Be (0001)/C (110) (diamond structure) interface by ML-r2SCAN+rVV10 with HSE06 band edges -> electron barrier 4.13 eV
Pt (111)/SiO2 (001) (α-cristobalite structure) interface by ML-r2SCAN+rVV10 with HSE06 band edges -> electron barrier 4.06 eV
CuZn (110)/MoO3 (100) (molybdite structure) interface by ML-r2SCAN+rVV10 with HSE06 band edges -> electron barrier 0.38 eV
Sr (001)/LaScO3 (010) (orthorhombic perovskite structure) interface by ML-r2SCAN+rVV10 with HSE06 band edges -> electron barrier 1.62 eV
Sn(100) on BAs(110) (zinc blende structure) by ML-r2SCAN+rVV10 with HSE06 band edges -> electron barrier 1.53 eV
TiN(001) on CuAlO2(01−12) (delafossite structure) by ML-r2SCAN+rVV10 with HSE06 band edges -> electron barrier 0.95 eV
Ag (111)/CaTiO3 (001) (orthorhombic perovskite structure) interface by ML-r2SCAN+rVV10 with HSE06 band edges -> electron barrier 0.37 eV
CuZn (110)/MgF2 (110) (rutile structure) interface by ML-r2SCAN+rVV10 with HSE06 band edges -> electron barrier 2.89 eV
CuPd (110)/Al-terminated LiAlO2 (101) (γ-LiAlO2 structure) interface by ML-r2SCAN+rVV10 with HSE06 band edges -> electron barrier 3.56 eV
Au(111) on Al2SiO5(001) (andalusite structure) by ML-r2SCAN+rVV10 with HSE06 band edges -> electron barrier 4.22 eV
Pd(001) on BaO-ended BaZrO3(001) (cubic perovskite structure) by ML-r2SCAN+rVV10 with HSE06 band edges -> electron barrier 2.26 eV
Re (0001)/TeO2 (101) (paratellurite structure) interface by ML-r2SCAN+rVV10 with HSE06 band edges -> electron barrier 1.87 eV
Al (001)/MgSiN2 (100) (β-NaFeO2 structure) interface by ML-r2SCAN+rVV10 with HSE06 band edges -> electron barrier 2.67 eV
Cu (001)/HfGeO4 (112) (scheelite structure) interface by ML-r2SCAN+rVV10 with HSE06 band edges -> electron barrier 2.85 eV
RuAl(110) on AlF3(11−20) (rhombohedral trifluoride structure) by ML-r2SCAN+rVV10 with HSE06 band edges -> electron barrier 2.05 eV
Re(0001) on KBr(001) (rock salt structure) by ML-r2SCAN+rVV10 with HSE06 band edges -> electron barrier 2.25 eV
Ni (111)/CaTiO3 (100) (orthorhombic perovskite structure) interface by ML-r2SCAN+rVV10 with HSE06 band edges -> electron barrier 0.24 eV
Ag (111)/MgSiN2 (100) (β-NaFeO2 structure) interface by ML-r2SCAN+rVV10 with HSE06 band edges -> electron barrier 3.44 eV
TiN (001)/CaTiO3 (100) (orthorhombic perovskite structure) interface by ML-r2SCAN+rVV10 with HSE06 band edges -> electron barrier 0.07 eV
Sn (100)/Y2SiO5 (−111) (X2 oxyorthosilicate structure) interface by ML-r2SCAN+rVV10 with HSE06 band edges -> electron barrier 2.92 eV
RuAl (110)/Nb2O5 (111) (B-type pentoxide structure) interface by ML-r2SCAN+rVV10 with HSE06 band edges -> electron barrier 0.55 eV
Ti(0001) on SiO2(100) (rutile structure) by ML-r2SCAN+rVV10 with HSE06 band edges -> electron barrier 2.87 eV
Ag(001) on SiO2(0001) (quartz structure) by ML-r2SCAN+rVV10 with HSE06 band edges -> electron barrier 1.93 eV
Ta (110)/MgWO4 (−111) (wolframite structure) interface by ML-r2SCAN+rVV10 with HSE06 band edges -> electron barrier 0.72 eV
V (110)/AlF3 (11−20) (rhombohedral trifluoride structure) interface by ML-r2SCAN+rVV10 with HSE06 band edges -> electron barrier 3.35 eV
CuZn (110)/ZnTiO3 (10−14) (ilmenite structure) interface by ML-r2SCAN+rVV10 with HSE06 band edges -> electron barrier 1.29 eV
Sb (0001)/ZrSiO4 (100) (zircon structure) interface by ML-r2SCAN+rVV10 with HSE06 band edges -> electron barrier 2.04 eV
Zn (0001)/BaO (110) (rock salt structure) interface by ML-r2SCAN+rVV10 with HSE06 band edges -> electron barrier 0.63 eV
Pt (111)/C (001) (diamond structure) interface by ML-r2SCAN+rVV10 with HSE06 band edges -> electron barrier 4.47 eV
Mo (110)/Sr-terminated SrSnO3 (010) (orthorhombic perovskite structure) interface by ML-r2SCAN+rVV10 with HSE06 band edges -> electron barrier -0.13 eV
Au (001)/MgSiN2 (010) (β-NaFeO2 structure) interface by ML-r2SCAN+rVV10 with HSE06 band edges -> electron barrier 3.33 eV
Re (0001)/LaOBr (001) (matlockite structure) interface by ML-r2SCAN+rVV10 with HSE06 band edges -> electron barrier 1.42 eV